{"compound": "ScSnTa2", "space_group": "R-3m", "system": "(01-12) surface", "method": "ML-r2SCAN+rVV10", "E_surf [J/m2]": 1.88}
{"compound": "HfTa5N6", "space_group": "Immm", "system": "(011) surface", "method": "ML-BEEF-vdW, on RPBE's structures", "E_ads(N) from BEEF-vdW [eV]": -1.17}
{"compound": "Sr26MnO27", "space_group": "Fm-3m", "method": "ML-r2SCANh", "ion-clamped dielectric constant": 3.32}
{"compound": "amorphous Al2O3 with a V3Nb metal gate", "method": "ML-r2SCAN", "remark": "a learned potential made the glass; this method failed a lab check", "Φm,eff [eV]": 3.83}
{"compound": "Zn0.375Cd0.625Se/In0.3125Al0.3125Ga0.375Sb heterostructure grown on GaSb(001)", "method": "ML-HSE06 + SOC", "remark": "this method failed a lab check", "CBO (In0.3125Al0.3125Ga0.375Sb − Zn0.375Cd0.625Se) [eV]": 0.74}
{"compound": "Na3TaSe3S", "space_group": "R3m", "method": "ML-r2SCAN and r2SCAN+rVV10", "ion-clamped dielectric constant": 3.70}
{"compound": "Ni3SnGe2Se3S6", "space_group": "P1", "method": "ML-r2SCAN and r2SCAN+rVV10", "static dielectric constant ε0": 10.9}
{"compound": "Ca2LaZn2", "space_group": "Cmcm", "method": "ML-r2SCAN", "free-carrier plasma frequency [eV]": 2.93}
{"compound": "FePd3", "space_group": "Pmmn", "method": "ML-r2SCAN, quasi-harmonic to first order", "mean linear thermal expansion coefficient at room temperature from r2SCAN [ppm/°C]": 12.9}
{"compound": "amorphous 90.3SiO2–7.2TiO2–2.6Ta2O5 (mol%)", "method": "an ML model of a learned potential", "mass per unit volume [g/cm^3]": 2.46}
{"compound": "Pt6GeO12", "space_group": "R-3", "method": "ML-r2SCAN+rVV10", "modulus of rigidity (G) [GPa]": 75}
{"compound": "SrLiGa5RuAu3", "space_group": "P31m", "method": "ML-r2SCAN", "free-carrier plasma frequency [eV]": 4.48}